monolayer MoS2 on ZrC(100) | ML-r2SCAN+rVV10 | Wad (unrelaxed): 0.6 J m-2
GaSe monolayer/PtTe | ML-r2SCAN+rVV10 | Wad (unrelaxed): 0.3 J m-2
monolayer TiS3 on NiAl(110) | ML-r2SCAN+rVV10 | Wad (unrelaxed): 1.1 J m-2
WSSe monolayer (Se side down)/Cu(111) | ML-r2SCAN+rVV10 | Wad (unrelaxed): 0.7 J m-2
WSe₂ monolayer/In(001) | ML-r2SCAN+rVV10 | Wad (unrelaxed): 0.4 J m-2
SnS₂ monolayer/NiTe₂ | ML-r2SCAN+rVV10 | Wad (unrelaxed): 0.3 J m-2
monolayer WSe2 on ZrSiS | ML-r2SCAN+rVV10 | Wad (unrelaxed): 0.3 J m-2
BiOCl monolayer/Sc(0001) | ML-r2SCAN+rVV10 | Wad (unrelaxed): 5.4 J m-2